Neural-network predictions (not calculations):

With ML-hybrid DFT (HSE06), we obtain for a V_Y center in Y2GeS3 in Cc (remark: further charges may be stable) an E(0/1-) - E_VBM of 0.08 eV.

Calculations on a Se_Br center in Cu3P4S3Br3 in Pnma with ML-r2SCAN with HSE06 band edges (remark: further charges may be stable) yield an E(0/1-) - E_VBM of 1.32 eV.

Calculations on a Mn_Se center in BaTeSe2 in Pm with ML-hybrid DFT (HSE06) (remark: further charges may be stable) yield an E(0/1-) - E_VBM of 0.72 eV.

Calculations on Br on Se's site in BaSe in Fm-3m with ML-hybrid DFT (HSE06) (remark: further charges may be stable) yield an E(0/1-) - E_VBM of 3.24 eV.